Estimates, from a fitted model

# ML-estimated bulk modulus [gigapascals]; ML-estimated heat of formation [eV atom⁻¹]; ML-estimated average atomic volume [Å³]; ML-estimated shear modulus [GPa]
TiVSbO₇: 64 -2.3 14.43 41
As₂TeS₂: 19.6 -0.14 25.3 14
Cs₄SnBr₆: 10.6 -1.7 42.2 5.6
CrTaSe₄: 45.6 -0.8 20.9 27
La2MnPIr: 93 -0.9 22.2 37
GdO: 150 -3.1 14.79 80
Ca₅Ru₃O₁₁: 152 -2.4 12.29 49
Ce0.2Er0.8 (Fm-3m): 38.6 -0.07 31.4 23